Estimated by a model fitted to DFT

Q: What does surrogate r2SCAN+rVV10 give for Y2C3 (110) [I-43d]/WC (10-10) [P-6m2]?
A: The work of separation is 3.19 J/m².

Q: What does surrogate r2SCAN+rVV10 give for ZrC (100) [Fm-3m]/NiSi (001) [Pnma]?
A: The work of separation is 3.04 J/m².

Task: estimate the surrogate r2SCAN+rVV10 result for Ti2AlC (0001) [P63/mmc]/Pt (110) [Fm-3m].
Answer: work of separation 5.89 J/m²

Task: estimate the surrogate r2SCAN+rVV10 result for Mo (110) [Im-3m]/YPd3 (100) [Pm-3m].
Answer: work of separation 3.98 J/m²